Within ML-HSE06 with spin–orbit coupling, InxGa1−xP (x = 0.4375)/In0.0625Al0.875Ga0.0625P grown on GaAs(001) (remark: this method failed a lab check) is found to have a hole barrier from the first layer into the second of 0.35 eV.
Within ML-HSE06 with spin–orbit coupling, InxAl1−xP (x = 0.6875)/In0.375Al0.125Ga0.5P grown on GaAs(001) (remark: this method failed a lab check) is found to have a hole barrier from the first layer into the second of -0.04 eV.
InxGa1−xAs (x = 0.375)/GaAs1−xSbx (x = 0.8125) grown on InP(001) was studied in ML-HSE06 with spin–orbit coupling (remark: this method failed a lab check), where its hole barrier from the first layer into the second equals -0.63 eV.
Within ML-HSE06 with spin–orbit coupling, HgxCd1−xSe (x = 0.1875)/In0.625Al0.375As0.25P0.75 grown on GaSb(001) (remark: this method failed a lab check) is found to have a hole barrier from the first layer into the second of -0.40 eV.
Within ML-HSE06 with spin–orbit coupling, Al0.1875Ga0.8125Sb/InAs on In0.25Al0.75Sb(001) (remark: this method failed a lab check) is found to have a hole barrier from the first layer into the second of 0.42 eV.
Within ML-HSE06 with spin–orbit coupling, Hg0.375Cd0.625S0.3125Te0.6875/Zn0.25Cd0.4375Mg0.3125Te grown on CdTe(110) (remark: this method failed a lab check) is found to have a hole barrier from the first layer into the second of 0.21 eV.
Within ML-HSE06 with spin–orbit coupling, InAs/InxGa1−xAs (x = 0.8125) grown on GaSb(001) (remark: this method failed a lab check) is found to have a hole barrier from the first layer into the second of -0.06 eV.
Within ML-HSE06 with spin–orbit coupling, In0.125Al0.1875Ga0.6875As0.5Sb0.5/Hg0.0625Zn0.9375Se0.125Te0.875 grown on InP(001) (remark: this method failed a lab check) is found to have a hole barrier from the first layer into the second of 0.31 eV.
Within ML-HSE06 with spin–orbit coupling, AlAs1−xSbx (x = 0.5625)/InxAl1−xAs (x = 0.875) grown on AlP0.3125Sb0.6875(001) (remark: this method failed a lab check) is found to have a hole barrier from the first layer into the second of 0.01 eV.
Within ML-HSE06 with spin–orbit coupling, AlxGa1−xP (x = 0.625)/GaAs grown on GaSb(001) (remark: this method failed a lab check) is found to have a hole barrier from the first layer into the second of -0.50 eV.
Within ML-HSE06 with spin–orbit coupling, In0.125Ga0.875As0.125Sb0.875/In0.125Al0.1875Ga0.6875Sb grown on In0.4375Al0.5625Sb(001) (remark: this method failed a lab check) is found to have a hole barrier from the first layer into the second of 0.10 eV.
Within ML-HSE06 with spin–orbit coupling, In0.0625Al0.375Ga0.5625Sb/InxGa1−xSb (x = 0.3125) grown on GaSb(110) (remark: this method failed a lab check) is found to have a hole barrier from the first layer into the second of -0.26 eV.